Estimates for ideal, clean interfaces

Compound, Method, Remark, Ideal work of separation [J m-2]
TiAl(110) on top of SrMg₂Sb₂(0001), ML-predicted r²SCAN+rVV10, this method failed a lab check: work of separation, 1.34
La₂O₂S(0001) on top of MgO(100), ML-predicted r²SCAN+rVV10, -, 0.64
Ag(111) on ScN(001) (rock salt structure), ML-predicted r²SCAN+rVV10, this method failed its lab check, 1
TaC(100) on top of Be(0001), ML-predicted r²SCAN+rVV10, -, 2.02
PtIn₂(111) on top of Ir₃Si(110), ML-predicted r²SCAN+rVV10, -, 3
Fm-3m Co2MnGe(110) on Fm-3m Pt(110), ML-predicted r²SCAN+rVV10, -, 4.6
C40-structured TaSi₂(101̄1) with a CuPd(110) overlayer, ML-predicted r²SCAN+rVV10, "this method has passed no lab check, and failed one on pairs that react", 3.95
rock salt-structured ZrN(110) with a CuPd(110) overlayer, ML-predicted r²SCAN+rVV10, "this method has passed no lab check, and failed one on pairs that react", 3.36
Y₃Ge₅(001) on top of HfMo₂(100), ML-predicted r²SCAN+rVV10, -, 3.67
RuAl(111) on top of Ba₂ZnBi₂(110), ML-predicted r²SCAN+rVV10, this method failed a lab check: work of separation, 2.16
TaS₂(0001) on top of PtSi(011), ML-predicted r²SCAN+rVV10, -, 1.32
R-3m Al4C3(0001) on P-3m1 CaI2(0001), ML-predicted r²SCAN+rVV10, -, 0.24
Sr-ended cubic perovskite-structured SrVO₃(001) with a NiAl(110) overlayer, ML-predicted r²SCAN+rVV10, "this method has passed no lab check, and failed one on pairs that react", 1.01
CoPt(001) on top of TaTe₂(201̄), ML-predicted r²SCAN+rVV10, -, 1.63
RuAl(111) on top of LuPd(111), ML-predicted r²SCAN+rVV10, -, 4.13
Fm-3m HfB12(100) on P4/mmm FePt(100), ML-predicted r²SCAN+rVV10, -, 4.66
Ir(001) on Ti-ended Ti2SnC(0001) (211 MAX structure), ML-predicted r²SCAN+rVV10, "this method has passed no lab check, and failed one on pairs that react", 6.81
Ti(101̄0) on top of CaTi₂O₄(021), ML-predicted r²SCAN+rVV10, -, 3.78
Ce(001) on TiB(101) (FeB structure), ML-predicted r²SCAN+rVV10, "this method has passed no lab check, and failed one on pairs that react", 3.35
LaGaO₃(100) on top of ZnAl₂O₄(110), ML-predicted r²SCAN+rVV10, -, 3.1
P4/nmm InBi(102) on Im-3m V(110), ML-predicted r²SCAN+rVV10, -, 2.45
K(110) on Na2O(111) (antifluorite structure), ML-predicted r²SCAN+rVV10, this method failed a lab check: a work of adhesion's change between two substrates, 0.23
Pm-3m ScPd3(110) on P4/mmm TiAl(110), ML-predicted r²SCAN+rVV10, -, 3.79
Hf₅Ge₃(101̄0) on top of K(100), ML-predicted r²SCAN+rVV10, -, 0.92